Surrogate-model predictions

estimated r2SCAN+rVV10 gives Fm-3m PbSe(111) covered by Fm-3m K2O(111) a work of separation of 0.76 J m⁻².